These calculated values have been blurred a little, so none is exact

Formula; Space group; System; Functional; Remark; Result
wurtzite aluminium nitride; -; substitutional Be impurity at the Al site neighboring a substitutional Si impurity at the Al site; approximate hybrid DFT (HSE06); at or just beyond a band edge in HSE06; trap depth Ec − Et (0/-2) -0.93 eV
4H-carborundum; -; N interstitial defect; approximate hybrid DFT (HSE06); N_i can rearrange into a lower defect; trap depth Ec − Et (0/-1) 0.79 eV
monoclinic ZrO2; P21/c; C on O's site next to Ta on Zr's site; approximate hybrid DFT (HSE06); -; trap depth Ec − Et (+5/-1) 2.31 eV
zinc-blende GaP; F-43m; Cd on Ga's site next to interstitial H; approximate hybrid DFT (HSE06); -; trap depth Ec − Et (0/-2) 0.37 eV
diamond-cubic Ge; Fd-3m; Ge vacancy; approximate hybrid DFT (HSE06); at or just beyond a band edge in HSE06; trap depth Ec − Et (+1/0) 1.11 eV
α-Al2O3; R-3c; F on O's site next to Zr on Al's site; approximate hybrid DFT (HSE06); -; trap depth Ec − Et (-1/-2) 0.91 eV